Formula  Symmetry  System  Theory  Remark  Result
PbSm2HfO7  C2/m  neutral O vacancy, O-rich  ML-r2SCAN  -  E_form 2.24 eV
ordered Rb1.5Li1.5Sb  R-3m  neutral V(Sb) defect, in the antimony-rich limit  ML-r²SCAN+rVV10  -  E_form 3.54 eV
Hf6InAs  Pm-3  -  ML-r2SCAN  -  ΔHf -0.28 eV per atom
Ca2Cu9Au  Pmmm  -  ML-r2SCAN  -  bulk modulus 105 GPa
LiNi6RhH10  Cmmm  -  ML-r2SCAN  -  elastic shear modulus 60 GPa
Ru3Pt  Pm-3m  neutral V(Ru) defect, in the ruthenium-rich limit  ML-r2SCAN  -  E_form 1.57 eV
TlHgF5  P2  -  ML-r2SCAN  without LO-TO splitting  highest-frequency Γ mode without LO–TO splitting 492 cm^-1
PbSr2GeN4  Pmn2_1  (010) face  ML-RPBE  -  Ead of H using RPBE -0.81 eV
Ra3Hf4Ta4O21  P3c1  temperature: 300  ML-r2SCAN  -  isotopically pure average lattice thermal conductivity at room temperature (r2SCAN, BTE) 1.80 W/mK
BaSr3Ca2O6  P-1  (01-1) face, from the bulk band edges  ML-r2SCAN  -  ionization potential 3.71 eV
La8Fe4AgSb8Te8Pb3  P4/nmm  -  ML-PBEsol  -  elastic shear modulus 33.0 GPa
luzonite-type In0.25Ga0.75N  -  N(i) defect  ML-HSE06  further charges may be stable  (1+/0) defect level above the top of the valence band 1.85 eV
BeSe (beryllium selenide)  F-43m  for T = 300 K  ML-r2SCAN  -  isotopically pure lattice thermal conductivity 164 W/mK
TiPoO4  C2/c  -  ML-r2SCAN  -  r2SCAN high-frequency relative permittivity 6.97
amorphous B0.5Zr0.5O1.07N0.46 on InAlAs2  -  -  ML-r²SCAN with hybrid band edges  a learned potential made the glass; this method failed a lab check  conduction band offset (CBO, barrier for electrons) 1.37 eV
Ag8Zn2Sb2Se3  R-3m  -  ML-r²SCAN+rVV10  -  estimated VBM–CBM gap 0.00 eV
LiNiTiMn  P4/nmm  -  ML-PBEsol, from the Fermi surface  -  mean plasma frequency 3.10 eV
Ca2Zn3CuNi7  P2_1/m  -  ML-r2SCAN  -  plasma energy 3.34 eV
NiSi2 contact to AlGaN2(0001)  -  -  ML-r2SCAN  -  interfacial energy 1.16 J/m2
UAs4O8  C2/c  -  ML-r²SCAN+U  -  conduction-band effective mass 25.4 m_0
amorphous Si56Sr44 oxynitride with 27% N  -  -  an ML model of a learned potential  -  mass per unit volume 3.58 g/cm3
Cu2WMoO8  P-1  -  ML-r2SCAN  -  mh 4.8 m_0
Co contact to Ge(110)  -  -  ML-r²SCAN with HSE06 band edges  this method failed a lab check  n-type Schottky barrier height 0.55 eV
ordered Sn0.25Ge0.5Si0.25  I-42d  -  ML-PBEsol  -  bulk modulus 66 GPa